Estimated by a model fitted to DFT

zinc-blende SiGe (#216), As–vacancy complex (AsGe–VGe), ordered arrangement of the alloy atoms | surrogate hybrid DFT (HSE06) (remark: shallow levels aren't counted) | (+/0) defect level above the top of the valence band 0.16 eV
hexagonal germanium dioxide, Al–Fe complex (Al_{Ge}–Fe_{i}) | ML-hybrid DFT (HSE06) | pairing energy (Al_{Ge}′ + Fe_{i}• -> (Al_{Ge}–Fe_{i})×, > 0 is attractive) 1.11 eV
gallium nitride, F–Li complex (F_{N}–Li_{i}) | surrogate hybrid DFT (HSE06) | pairing energy (F_{N}× + Li_{i}• -> (F_{N}–Li_{i})•, > 0 is attractive) 0.44 eV
beta-Si3N4 (P63/m), Te on N's site next to interstitial H | ML-predicted hybrid DFT (HSE06) | pairing energy (neutral pair from neutral constituents, > 0 is attractive) 3.61 eV
alpha-quartz silica, vacancy–K complex (V_{Si}–K_{i}) | ML-estimated hybrid DFT (HSE06) | pairing energy (V_{Si}× + K_{i}• -> (V_{Si}–K_{i})•, > 0 is attractive) 1.13 eV
ceria (CeO2), C–Si complex (CCe–SiCe) | ML-predicted hybrid DFT (HSE06) (remark: shallow levels aren't counted) | (+/0) defect level above the top of the valence band 0.98 eV
diamond cubic Si (Fd-3m), Li on Si's site next to Se on Si's site | ML-hybrid DFT (HSE06) | pairing energy (neutral pair from neutral constituents, > 0 is attractive) 2.47 eV
ZnTe (F-43m), Pd migration by the interstitial mechanism, zinc-blende, charge +1 | estimated hybrid DFT (HSE06) | migration barrier 0.27 eV
MgO (Fm-3m), In on Mg's site next to a vacancy of O | ML-predicted hybrid DFT (HSE06) | pairing energy (E_F = E_v + E_g/2, > 0 is attractive) 0.58 eV
hafnium oxide (#29), Mg–Na complex (MgHf–NaHf) | estimated hybrid DFT (HSE06) | pairing energy (Mg_{Hf}× + Na_{Hf}× -> (Mg_{Hf}–Na_{Hf})×, > 0 is attractive) 1.44 eV
4H-silicon carbide, diffusion of the Cd_{C}-V_{C} complex, q=-2 | estimated DFT (r2SCAN) | migration barrier 4.36 eV
disilicon dinitride oxide (#36), Be–O complex (Be_{Si}–O_{i}) | surrogate hybrid DFT (HSE06) (remark: shallow levels aren't counted) | (2-/4-) defect level below the bottom of the conduction band 2.36 eV
cubic Y2O3 (Ia-3, #206), substitutional Mn on the Y site adjacent to the Y vacancy | ML-predicted hybrid DFT (HSE06) (remark: shallow levels aren't counted) | (-/2-) defect level above the top of the valence band 1.73 eV
indium phosphide, Zr–Be complex (Zr_{In}–Be_{i}) | surrogate hybrid DFT (HSE06) (remark: shallow levels aren't counted) | (3+/+) defect level above the top of the valence band 0.87 eV
germanium, Cl–H complex (Cl_{Ge}–H_{i}) | ML-hybrid DFT (HSE06) | pairing energy (Cl_{Ge}• + H_{i}• -> (Cl_{Ge}–H_{i})••, > 0 is attractive) 1.84 eV
cubic scandium oxide (#206), Al–Cl complex (AlSc–ClO) | ML-hybrid DFT (HSE06) | pairing energy (neutral pair from neutral constituents, > 0 is attractive) 1.05 eV
α-alumina (#167), Ca–Li complex (CaAl–LiAl) | ML-hybrid DFT (HSE06) (remark: shallow levels aren't counted) | (2-/3-) defect level above the top of the valence band 2.53 eV
IGZO (#10), Y–vacancy complex (YIn–VIn), ordered arrangement of the alloy atoms | estimated hybrid DFT (HSE06) | pairing energy (Y_{In}× + V_{In}′′′ -> (Y_{In}–V_{In})′′′, > 0 is attractive) 0.16 eV
2H-tungsten disulfide (#194), Ni–Sr complex (NiW–SrW) | ML-hybrid DFT (HSE06) (remark: shallow levels aren't counted) | (-/2-) defect level above the top of the valence band 0.79 eV
rutile tin dioxide (#136), F–N complex (F_{O}–N_{i}) | ML-predicted hybrid DFT (HSE06) | pairing energy (F_{O}• + N_{i}× -> (F_{O}–N_{i})•, > 0 is attractive) 0.26 eV
hexagonal lanthanum oxide (#164), C–Ta complex (CO–TaLa) | estimated hybrid DFT (HSE06) | pairing energy (E_F = E_v + E_g/2, > 0 is attractive) 0.44 eV
zinc oxide, Re–S complex (ReZn–SO) | surrogate hybrid DFT (HSE06) (remark: shallow levels aren't counted) | (3+/2+) defect level above the top of the valence band 1.06 eV
diamond (carbon), B–vacancy pair (BC–VC) | ML-predicted hybrid DFT (HSE06) (remark: shallow levels aren't counted) | (-/2-) defect level above the top of the valence band 3.28 eV
baddeleyite (zirconia), La–vacancy complex (LaZr–VZr) | ML-hybrid DFT (HSE06) (remark: shallow levels aren't counted) | (0/-) defect level above the top of the valence band 1.17 eV
ordered zinc-blende InGaAs2, interstitial Li (Li_{i}) diffusion, q=+1 | ML-estimated hybrid DFT (HSE06) | migration barrier 0.44 eV
rutile (titanium dioxide), Al–Cu complex (AlTi–CuTi) | ML-predicted hybrid DFT (HSE06) | pairing energy (Al_{Ti}× + Cu_{Ti}× -> (Al_{Ti}–Cu_{Ti})×, > 0 is attractive) 0.65 eV
gallium arsenide, Ga–F complex (Ga_{As}–F_{i}) | surrogate hybrid DFT (HSE06) | pairing energy (Ga_{As}× + F_{i}′ -> (Ga_{As}–F_{i})′, > 0 is attractive) 0.79 eV
zirconium silicate (#141), B–Te complex (BSi–TeO) | ML-estimated hybrid DFT (HSE06) | pairing energy (E_F = E_v + E_g/2, > 0 is attractive) 1.04 eV
wurtzite AlN (P63mc), I on N's site next to Ni on Al's site | surrogate hybrid DFT (HSE06) | pairing energy (neutral pair from neutral constituents, > 0 is attractive) 5.58 eV
zinc selenide, Ge–S complex (GeZn–SSe) | ML-predicted hybrid DFT (HSE06) | pairing energy (Ge_{Zn}•• + S_{Se}× -> (Ge_{Zn}–S_{Se})••, > 0 is attractive) 0.08 eV
β-Ga2O3 (C2/m), Nb on Ga's site next to interstitial Ga | ML-estimated hybrid DFT (HSE06) | pairing energy (neutral pair from neutral constituents, > 0 is attractive) 0.68 eV
rhombohedral lanthanum aluminate, As–C complex (AsAl–CO) | ML-estimated hybrid DFT (HSE06) | pairing energy (n-type limit, E_F = E_c, > 0 is attractive) -0.12 eV